Estimates from a network trained on simulations for real and hypothetical materials (not first-principles results):

ML-r2SCAN run on La2MgNi3P4 (No. 115) finished: plasma frequency = 2.89 eV
ML-r²SCAN+rVV10 run on SnSb2O5(110) surface (No. 15) finished: ionization energy = 5.92 eV
ML-r²SCAN+rVV10 run on 2L-PdO2 (remark: this method failed a lab check) finished: work of separation = 0.384 J/m²
ML-HSE06 run on Sr11Al14O32 (C2), interstitial O (remark: further charges may be stable) finished: transition level above valence band (+1/0) = 0.39 eV
ML-r²SCAN with HSE06 band edges run on Mg5Cd2Te6Se (No. 217), point defect In_{Cd}, at the allowed chemical potentials that minimize its formation energy (remark: further charges may be stable) finished: formation energy with Fermi level in mid gap = 0.12 eV
ML-r²SCAN+rVV10 with HSE06 band edges run on ML WSe2/V(110) (remark: this method failed a lab check) finished: electron barrier = 0.82 eV
ML-r2SCAN run on HfZr3Fe6Al2 (No. 156) finished: estimated band gap = 0.00 eV
ML-r²SCAN+rVV10 run on Si0.58Ba0.3Al0.12O0.89N0.5 glass (remark: a learned potential made the glass) finished: Young's modulus = 81 GPa
ML-r²SCAN+rVV10 run on ML phosphorene/TiN(100) finished: unrelaxed work of separation = 0.93 J/m²
ML-r²SCAN+rVV10 run on La2O3-SiO2-ZrO2 glass (molar ratio 58.7:28.6:12.7) (remark: a learned potential made the glass) finished: density = 5.72 g/cm³
ML-r²SCAN+rVV10 run on film of P6/mmm YB2(10-10) on I4/mcm Fe2B(001) (remark: this method failed a lab check) finished: work of separation = 5.17 J/m²
ML-r2SCAN run on BeAl2Sb2O9 (No. 9) finished: bulk modulus = 207 GPa